Estimated by a model fitted to DFT

We ran ML-r2SCAN+rVV10 on tetragonal TaO₂(110) grown on tetragonal Nb₅Te₄(110) and found that its work of separation (WoS) is 0.7 J m⁻².